Estimated by a model fitted to DFT

ML-estimated r2SCAN+rVV10 gives a LaPt2 (100)/SiO2 (110) [I-42d] stack (remark: this method failed a lab check: work of separation) an interfacial work of separation of 2.7 J/m2. ML-estimated r2SCAN+rVV10 gives a CaAg (010)/Zn (0001) stack an interfacial work of separation of 1.54 J/m2. ML-estimated r2SCAN+rVV10 gives P63/mmc Zr(10-11) on Pnma FeB(110) an interfacial work of separation of 4.25 J/m2. ML-estimated r2SCAN+rVV10 gives a Hf5Si3 (0001)/ZrGe (001) stack an interfacial work of separation of 3.25 J/m2.